Estimated by a model fitted to DFT

Crystal & Method & Remark & Result \\
\hline
interface between Co(0001) and LaPO$_4$(001) & ML-estimated r2SCAN+rVV10 & this method failed a lab check: a work of adhesion's change between two substrates & work of interfacial separation per unit area 0.8 J m-2 \\
tetragonal Cu$_2$CdGeSe$_4$(001) grown on cubic KMgF$_3$(100) & ML-estimated r2SCAN+rVV10 & - & interface separation energy 0.4 J m-2 \\
cubic GaAs(111)B grown on cubic SnTe(111) & ML-estimated r2SCAN+rVV10 & - & interface separation energy 0.8 J m-2 \\
tetragonal BaSe$_3$(001) grown on cubic BaS(100) & ML-estimated r2SCAN+rVV10 & - & interface separation energy 0.4 J m-2 \\
cubic CsBr(110) grown on cubic ZnS(110) & ML-estimated r2SCAN+rVV10 & - & interface separation energy 0.3 J m-2 \\
cubic AcH$_2$(111) grown on cubic CoGa(110) & ML-estimated r2SCAN+rVV10 & - & interface separation energy 1.9 J m-2 \\
P6/mmm YbSi2(10-11) on P21/c HfO2(10-1) & ML-estimated r2SCAN+rVV10 & this method failed a lab check: work of separation & interface separation energy 1.3 J m-2 \\
P63/mcm Hf5Al3N(10-10) on Fd-3m ZnAl2S4(110) & ML-estimated r2SCAN+rVV10 & this method failed a lab check: work of separation & interface separation energy 1.6 J m-2 \\